# Machine-learning estimates for materials that may not exist (not simulated directly)

ordered Hf$_{0.5}$Ti$_{0.5}$ [Pm$\bar{3}$m] by ML-r²SCAN (remark: without LO-TO splitting) => highest phonon wavenumber at q = 0 (without LO–TO splitting) 164 cm^-1
LuTa/a-ZrO$_2$ stack by ML-r²SCAN (remark: a learned potential made the glass; this method failed a lab check) => effective metal work function 3.58 eV
In(101) on CaCO3(10−14) (calcite structure) by ML-r2SCAN+rVV10 (remark: this method failed a lab check) => work of separation 0.37 J m-2
monolayer GaS on MoSi2(110) by ML-r2SCAN+rVV10 with HSE06 band edges (remark: this method failed a lab check) => electron barrier height 0.54 eV
CuMgBr$_4$ (copper magnesium bromide) [P$\bar{4}$2c] by ML-r2SCAN+rVV10 => m$_h$ 3.6 m_0
monolayer MoS2 on Cu(110) by ML-r2SCAN+rVV10 with HSE06 band edges (remark: this method failed a lab check) => electron barrier height 0.49 eV
CuScTi9O20 [C2/m] by ML-r²SCAN => m$_h$ 15.0 m_0
CsNi$_2$Rh$_2$ intermetallic [R$\bar{3}$m] by ML-r2SCAN+rVV10 => bulk modulus K 59 GPa
Nb$_2$N$_3$F(131) slab [Amm2] by ML-r²SCAN => valence band maximum below the vacuum level 6.42 eV
K2PbF6 [P-31m] by ML-PBE0 (remark: without LO-TO splitting) => highest phonon wavenumber at q = 0 (without LO–TO splitting) 499 cm^-1
W$_2$B(211) deposited on Ge(111) by ML-r2SCAN+rVV10 (remark: this method failed a lab check) => work of separation 2.88 J m-2
interface between YPb$_3$ and Ga$_2$AsP(110) by ML-r2SCAN with HSE06 band edges (remark: this method failed a lab check) => electron barrier height 1.05 eV
Cu(001) bonded to polar orthorhombic hafnia-structured ZrO$_2$(100) by ML-r2SCAN+rVV10 with HSE06 band edges => electron barrier height 1.33 eV
Mg$_2$OTe [P4/nmm] by ML-r²SCAN => average LTC at 300 K excluding isotope scattering, from r2SCAN Boltzmann transport calculations 5.0 W/mK
Cs$_2$Co(SO$_4$)$_2$·6H$_2$O Tutton's salt by ML-r2SCAN+U and HSE06 => high-frequency dielectric constant ε$_∞$ 2.29
Pb$_8$YIn$_{15}$O$_{40}$ (lead yttrium indium oxide) [Cm] by ML-HSE => predicted energy band gap 1.68 eV
Ga2O3 [C2/m], Ni on Ga's site by ML-HSE (remark: further charges may be stable) => E(−1/0) - E$_{VBM}$ 1.66 eV
fluorite plutonium(IV) oxide by ML-r²SCAN => mean linear CTE at 300 K 9.0 10⁻⁶/K
interface of In$_x$Ga$_{1-x}$As (x = 0.0625) with MgSe$_{1-x}$Te$_x$ (x = 0.5625), pseudomorphic on CdTe(110) by ML-HSE06 + spin-orbit coupling (remark: this method failed a lab check) => valence band discontinuity ΔE$_v$ (positive if higher in the first layer) 1.28 eV
interface of KTaO$_3$ with NaTa$_x$Nb$_{1-x}$O$_3$ (x = 0.75), pseudomorphic on NdGaO$_3$(001) by an ML model of a dielectric-dependent hybrid + spin-orbit coupling (remark: this method failed a lab check) => valence band discontinuity ΔE$_v$ (positive if higher in the first layer) 0.06 eV
a-Al$_2$Mg$_2$O$_5$ on top of SiGe$_3$ by ML-r2SCAN with hybrid band edges (remark: a learned potential made the glass; this method failed a lab check) => conduction band offset (insulator minus the semiconductor) 2.29 eV
amorphous Sb13Se87 by ML-r2SCAN+rVV10 (remark: a learned potential made the glass) => elastic modulus (E) 13.7 GPa
olivine-type calcium thiosilicate, sulfur on the silicon site (S$_\text{Si}$) by ML-r2SCAN with HSE06 band edges (remark: further charges may be stable) => E(−1/0) - E$_{VBM}$ 2.26 eV
Gd$_2$RuRh$_4$Sn$_2$ intermetallic [I4/mmm], (001)-oriented surface by ML-RPBE => RPBE adsorption energy of CO -1.06 eV